Estimates, from a fitted model

# ML-estimated heat of formation [eV/atom]; ML-estimated rigidity modulus [gigapascals]; ML-estimated bulk modulus [GPa]
Zr3Au11 is -0.48 43 158
Fe2.0485Ti0.3615Ga0.36O4 is -1.99 67 192
TbBr4 (space group I41/amd, tetragonal) is -1.85 7.6 18.1
Ga2SnO4F2 is -2.37 73 137
Mn3Cu is -0.02 59 87
SbS2PBr6 is -0.46 5.9 10.8
copper(II) iodide is -0.23 9 17.6
La2Sn2Se7 (space group Fd-3m) is -1.30 25 59